Compound & Space group & Theory & Hyperbolic bandwidth [eV] \\
\hline
WHf2Mg & P4/mmm & ML-r2SCAN meta-GGA & 0.000 \\
Sn3RuCo4 & P4/mmm & ML-r2SCAN meta-GGA & 0.000 \\
Zn10Ru2Ca & Cmcm & ML-r2SCAN meta-GGA & 0.000 \\
Ga5Cu6Ca3 & Immm & ML-r2SCAN meta-GGA & 0.000 \\
AlMg3Ti2 & Cmmm & ML-r2SCAN meta-GGA & 0.000 \\
Ir2PtHf & P4/mmm & ML-r2SCAN meta-GGA & 0.000 \\
Fe5MnB3 & Cmcm & ML-r2SCAN meta-GGA & 0.000 \\
Pr2MgIr5B2 & P4/mbm & ML-r2SCAN meta-GGA & 0.000 \\
CrAg2Nb2 & Cmmm & ML-r2SCAN meta-GGA & 0.000 \\
Al5Zr & P63/m & ML-r2SCAN meta-GGA & 0.000 \\
Sr2Rh4Bi3Sb & P-4m2 & ML-r2SCAN+rVV10 & 0.000 \\
AuMn3Y8Te4 & R-3m & ML-r2SCAN+rVV10 & 0.000 \\
CaMg3Ge4Bi6Sb2C4 & I4/mmm & ML-r2SCAN meta-GGA & 0.048 \\
Ni6Zn6ScZr3 & P4mm & ML-r2SCAN meta-GGA & 0.000 \\
Hf4GaCS2 & P2/m & ML-r2SCAN meta-GGA & 0.000 \\
Co3NbTi4 & Pmmm & ML-r2SCAN meta-GGA & 0.000 \\
Ca2GeSi2 & C2/m & ML-r2SCAN meta-GGA & 0.000 \\
Sc5LaNi6 & Cmmm & ML-r2SCAN meta-GGA & 0.000 \\
La35Mg3Co14P2Ir9 & I4/mcm & ML-r2SCAN meta-GGA & 0.000 \\
Ag2Pd5Th & I4/mmm & ML-r2SCAN meta-GGA & 0.000 \\
Pd5RhAl6 & Cmmm & ML-r2SCAN meta-GGA & 0.000 \\
YAl2Sr3 & Cmmm & ML-r2SCAN meta-GGA & 0.000 \\
Mg3NiBa4 & Pm & ML-r2SCAN meta-GGA & 0.000 \\
AlHgPd6 & P4/mmm & ML-r2SCAN meta-GGA & 0.000 \\
AlNb5Sc4Se10 & Cmcm & ML-r2SCAN meta-GGA & 0.000 \\
Fr7Zn2Ni3P14Ru14 & Cmm2 & ML-r2SCAN meta-GGA & 0.037 \\
Al2Ag3Ni3 & Pmmm & ML-r2SCAN meta-GGA & 0.000 \\
Ca2Ni5Ge4 & C2/m & ML-r2SCAN meta-GGA & 0.000 \\
Sc6NiSi2 & P-62m & ML-r2SCAN meta-GGA & 0.000 \\
CoGa2Mg6 & C2/m & ML-r2SCAN meta-GGA & 0.000 \\
Y8Ni3Bi10AsP & P2/m & ML-r2SCAN+rVV10 & 0.004 \\
SnCu3La2 & I-4 & ML-r2SCAN meta-GGA & 0.000 \\